# Estimates from a network trained on simulations

Nd on Lu's site in Lu2W3O12 (space group Pba2) (in the growth that favours it most) was studied in ML-r2SCAN with HSE06 band edges (remark: further charges may be stable), where its formation energy ΔE_f with the Fermi level at the center of the bandgap equals 0.31 eV.

Within an ML model of the study of a defect (r2SCAN+rVV10, against HSE06's band edges, with one trapped carrier's self-interaction removed), the point defect Cd_{Sb} in monoclinic antimony selenide (space group P21/c, no. 14) (remark: further charges may be stable) is found to have a defect formation energy E_f (E_F at midgap, most favorable chemical potentials) of 0.53 eV.

Within ML-r2SCAN with HSE06 band edges, the point defect In_{Ge} in triclinic Ge5Si11 (space group P1, no. 1) (growth conditions most conducive to defect formation) (remark: further charges may be stable) is found to have a formation energy ΔE_f with the Fermi level at the center of the bandgap of 0.92 eV.

Within ML-r2SCAN+rVV10 with HSE06 band edges, Li on Al's site in Li5AlO4 (space group Pbca) (in the growth that favours it most) (remark: further charges may be stable) is found to have a formation energy ΔE_f with the Fermi level at the center of the bandgap of 0.83 eV.